Estimated by a model fitted to DFT

We ran ML-HSE on the (F_S–Ge_Mo) defect complex in 2H-molybdenum disulfide (remark: shallow levels aren't counted) and found that its acceptor level (0/-) below Ec is 1.13 eV.

When the (Sn_La–Fᵢ) defect complex in hexagonal lanthanum oxide (P3̄m1, #164) is calculated with ML-HSE, the binding energy (Sn_La (q = -3) + Fᵢ (q = -1) -> (Sn_La-Fᵢ) (q = -4), positive if bound) is 0 eV.

When the (Be_Mg–Fe_Mg) defect complex in magnesium oxide is calculated with ML-HSE (remark: shallow levels aren't counted), the donor level (+/0) above Ev is 3.4 eV.

We ran ML-r²SCAN on nitrogen hopping between interstitial positions in germanium dioxide (P3₁21, #152) (α-quartz, 1+ charge state) and found that its migration barrier is 1.44 eV.

We ran ML-HSE on the (C_W–Mo_W) defect complex in 2H-tungsten diselenide and found that its binding energy (neutral defects, positive if bound) is -0.02 eV.

When the (V_In–Oᵢ) defect complex in indium phosphide is calculated with ML-estimated HSE (remark: shallow levels aren't counted), the double acceptor level (-/2-) above Ev is 0.99 eV.

When B on Ga's site next to Na on Ga's site in β-Ga2O3 (C2/m) is calculated with ML-HSE (remark: shallow levels aren't counted), the donor level (+/0) above Ev is 0.72 eV.

When zinc hopping between interstitial positions in aluminum arsenide (2+ charge state) is calculated with surrogate HSE, the migration barrier is 0.57 eV.

When P on Zn's site next to a vacancy of S in zinc-blende ZnS (F-43m) is calculated with ML-HSE, the binding energy (P_Zn (q = 0) + V_S (q = 0) -> (P_Zn-V_S) (q = 0), positive if bound) is 1.12 eV.

When iron hopping between interstitial positions in HZO (Pc, #7) (ordered ferroelectric, neutral charge state) is calculated with surrogate HSE, the migration barrier is 1.5 eV.

When the (Ge_Si–V_Si) defect complex in 3C-silicon carbide is calculated with ML-predicted HSE, the binding energy (neutral defects, positive if bound) is -0.03 eV.

We ran ML-HSE on the (Ge_C–Clᵢ) defect complex in diamond (carbon) and found that its binding energy (Ge_C (q = 0) + Clᵢ (q = +1) -> (Ge_C-Clᵢ) (q = +1), positive if bound) is 0.12 eV.

When Ag on Si's site next to a vacancy of Si in HfSiO4 (I41/amd) is calculated with ML-HSE (remark: shallow levels aren't counted), the double acceptor level (-/2-) above Ev is 2.53 eV.

We ran estimated r²SCAN on silver hopping between interstitial positions in germanium (neutral charge state) and found that its migration barrier is 0.29 eV.

When the (Ag_Zr–Zn_Zr) defect complex in baddeleyite (zirconia) is calculated with estimated HSE, the binding energy (Ag_Zr (q = -1) + Zn_Zr (q = -2) -> (Ag_Zr-Zn_Zr) (q = -3), positive if bound) is 0.4 eV.

We ran ML-HSE on interstitial Cu next to interstitial Na in ceria (CeO2) (Fm-3m) (remark: shallow levels aren't counted) and found that its triple donor level (3+/2+) above Ev is 1.66 eV.